Predictions of a model fitted to DFT for known or invented materials (not calculations)

Task: estimate the ML-HSE result for Na2K6PoSe3 (Fm-3m, cubic).
Answer: predicted band-gap energy 2.4 eV

Q: What does ML-HSE give for C12H8ClNO2S2 (P-1, triclinic)?
A: The predicted band-gap energy is 2.9 eV.

Q: What does ML-HSE give for Na7O2I2Cl (I4/mmm, tetragonal)?
A: The predicted band-gap energy is 3.6 eV.

Q: What does ML-HSE give for the strontium lanthanum gallium oxide SrLaGa3O7 (Cmm2, orthorhombic)?
A: The predicted band-gap energy is 5.0 eV.

Task: estimate the ML-DD-RSH-CAM with spin-orbit coupling result for the barium titanium selenide Ba3Ti2Se7 (I4/mmm, tetragonal).
Answer: predicted band-gap energy 0.5 eV

Q: What does ML-HSE give for Hg3Bi2S2Br8 (C2/m, monoclinic)?
A: The predicted band-gap energy is 3.2 eV.

Task: estimate the ML-HSE result for the hafnium titanium tin oxide HfTiSnO6 (Pm, monoclinic).
Answer: predicted band-gap energy 4.1 eV

Task: estimate the ML-GW (G0W0 from r2SCAN) result for GeS2 (P21/c).
Answer: predicted band-gap energy 4.2 eV

Q: What does ML-HSE give for the lithium tin chloride LiSnCl3 (R3c, rhombohedral)?
A: The predicted band-gap energy is 4.6 eV.

Task: estimate the ML-HSE result for OsSbS (P21, monoclinic).
Answer: predicted band-gap energy 1.7 eV

Task: estimate the ML-HSE result for Ga4SeS5 (Pmmn, orthorhombic).
Answer: predicted band-gap energy 2.0 eV

Task: estimate the ML-HSE result for Cs4MgB3H15 (P212121).
Answer: predicted band-gap energy 6.4 eV